Estimates, from a fitted model

Update: Sr2DyRuS6 ML-estimated Debye characteristic temperature is 311 K.

Properties of Na$_{1.38}$Al$_{0.98}$Si$_{0.62}$Ga$_{0.014}$
ML-estimated θ_D: 300 kelvins

The ML-estimated Debye temperature of Ba$_{2}$SO takes the value 230 K.

Typical ML-estimated Debye temperature of ScSiPt: 343 K

Properties of ErSi$_{2}$Ir
ML-estimated Debye temperature: 572 kelvin

The ML-estimated Debye temperature θ_D of Cu2SiPd3 is usually quoted as 327 K.